Surrogate-model predictions

At the ML-predicted r2SCAN+rVV10 level, C2/m CoGe(100) on P4132 Ta3Al2C(100) shows an ideal work of separation (W_sep) of 3.52 J/m2.

At the ML-predicted r2SCAN+rVV10 level, a film of P42/mnm RuO2(101) on Fm-3m LaSe(100) shows an ideal work of separation (W_sep) of 2.77 J/m2.

At the ML-predicted r2SCAN+rVV10 level, a film of Pm-3m TbHg(100) on P-62m TaN(10-10) shows an ideal work of separation (W_sep) of 3.97 J/m2.

According to ML-predicted r2SCAN+rVV10, a film of Fm-3m Rh(100) on P6/mmm TiB2(10-12) has an ideal work of separation (W_sep) of 5.59 J/m2.

According to ML-predicted r2SCAN+rVV10, a film of P6/mmm YCo5(10-10) on P-3m1 MgCl2(0001) (remark: this method failed a lab check: work of separation) has an ideal work of separation (W_sep) of 0.39 J/m2.

According to ML-predicted r2SCAN+rVV10, Fm-3m Mg2Ge(111) on Cmc21 ZrGeTe4(010) has an ideal work of separation (W_sep) of 0.39 J/m2.

According to ML-predicted r2SCAN+rVV10, Zr(0001) on BeO(11−20) (wurtzite structure) (remark: this method failed a lab check: a work of adhesion's change between two substrates) has a separation work of 1.32 J/m2.

According to ML-predicted r2SCAN+rVV10, a film of Pm-3m SmRh(100) on R-3m PtTe(0001) has an ideal work of separation (W_sep) of 2.13 J/m2.

According to ML-predicted r2SCAN+rVV10, a film of P6/mmm CoSn(10-10) on P-3m1 CaCd2P2(10-11) (remark: this method failed a lab check: work of separation) has an ideal work of separation (W_sep) of 1.3 J/m2.

According to ML-predicted r2SCAN+rVV10, a film of Pm-3m TbHg(110) on I4/mcm Co2B(110) has an ideal work of separation (W_sep) of 3.5 J/m2.

At the ML-predicted r2SCAN+rVV10 level, Pm-3n V3Si(110) on P-6m2 TaN(10-11) shows an ideal work of separation (W_sep) of 4.48 J/m2.

According to ML-predicted r2SCAN+rVV10, Cmcm HfTe5(010) on P63/mmc Zn(0001) has an ideal work of separation (W_sep) of 0.33 J/m2.

According to ML-predicted r2SCAN+rVV10, Pm-3n Nb3Au(111) on Fm-3m Ag(111) has an ideal work of separation (W_sep) of 2.62 J/m2.

According to ML-predicted r2SCAN+rVV10, a film of Pm-3m ScAl3(100) on I4/m Ga2Te5(121) (remark: this method failed a lab check: work of separation) has an ideal work of separation (W_sep) of 1.48 J/m2.

At the ML-predicted r2SCAN+rVV10 level, a film of R-3 BaSnF6(10-10) on R-3c PrAlO3(01-12) shows an ideal work of separation (W_sep) of 1.29 J/m2.

According to ML-predicted r2SCAN+rVV10, a film of Fm-3m Pb(111) on Cccm SrGa2Te4(110) (remark: this method failed a lab check: work of separation) has an ideal work of separation (W_sep) of 0.68 J/m2.